Estimated by a model fitted to DFT

ML-predicted HSE06 gives a C atom occupying a Si site next to Ge on the Hf site in zircon-type HfSiO4 a binding energy at E_F = the conduction band's bottom of -0.35 eV.